Properties predicted by machine learning for materials that may not exist (not calculations).

K2HgSnS4 (Pmn21), (010) surface, from the bulk band edges / ML-HSE06 / ionization potential: 5.08 eV
SrMg2TeO6 (No. 12), (100)-oriented surface, from the bulk band edges / ML-r2SCAN / ionization potential: 4.51 eV
MgCdMoSe5 (P212121), (010) surface, from the bulk band edges / ML-HSE06 / ionization potential: 6.10 eV
V3As2PO12 (No. 1), (1-10)-oriented surface, from the bulk band edges / ML-r2SCAN / ionization potential: 6.76 eV
K3Bi2InS6 (No. 160), (0001)-oriented surface, from the bulk band edges / ML-r²SCAN+rVV10 / ionization potential: 2.34 eV
AlP (No. 225), (111)-oriented surface, from the bulk band edges / ML-HSE06 / ionization potential: 5.85 eV
LaTiNbO6 (No. 33), (112)-oriented surface, from the bulk band edges / ML-r2SCAN / ionization potential: 6.90 eV
Sr4GeSe5 (I4), (110) surface, from the bulk band edges / ML-r²SCAN+rVV10 / ionization potential: 4.92 eV
ZrO2 (No. 225), (331)-oriented surface, from the bulk band edges / ML-HSE06 / ionization potential: 6.81 eV
Mg2Mn3V2HgO14 (C2/m), (31-1) surface, from the bulk band edges / ML-r²SCAN+U / ionization potential: 7.40 eV
CaAl4O7 (C2/c), (001) surface, from the bulk band edges / ML-HSE06 / ionization potential: 8.06 eV
PrSmSi2O7 (P1), (100) surface, from the bulk band edges / ML-HSE06 (remark: 4f levels left out) / ionization potential: 8.01 eV
C28H26Ag2Ta4O10 (No. 2), (110)-oriented surface, from the bulk band edges / ML-r²SCAN+rVV10 / ionization potential: 5.87 eV
PbFCl-type NdSF, (100)-oriented surface, from the bulk band edges / ML-HSE06 (remark: 4f levels left out) / ionization potential: 6.06 eV
LuPO4 (No. 141), (101)-oriented surface, from the bulk band edges / ML-r2SCAN / ionization potential: 5.86 eV
perovskite InCoO3 (No. 62), (210)-oriented surface, from the bulk band edges / ML-HSE06 / ionization potential: 7.55 eV
NaLiU2Pa2O12 (No. 150), (10-11)-oriented surface, from the bulk band edges / ML-r2SCAN / ionization potential: 7.01 eV
Mg2TeSe (No. 8), (010)-oriented surface, from the bulk band edges / ML-HSE06 / ionization potential: 6.32 eV
LiTbSe2 (No. 166), (10-14)-oriented surface, from the bulk band edges / ML-r²SCAN+rVV10 (remark: 4f levels left out) / ionization potential: 5.29 eV
AlIn(BO3)2 (No. 148), (10-14)-oriented surface, from the bulk band edges / ML-HSE06 / ionization potential: 8.84 eV
Lu3Hg2B8Sb3O26 (P1), (10-2) surface, from the bulk band edges / ML-r2SCAN / ionization potential: 7.35 eV
Ac4N2Se2S (No. 12), (311)-oriented surface, from the bulk band edges / ML-HSE06 / ionization potential: 4.10 eV
Dy2Hf2Mg3H4O8 (No. 10), (100)-oriented surface, from the bulk band edges / ML-HSE06 (remark: 4f levels left out) / ionization potential: 6.56 eV
SiBiO2F3 (No. 7), (010)-oriented surface, from the bulk band edges / ML-HSE06 / ionization potential: 9.14 eV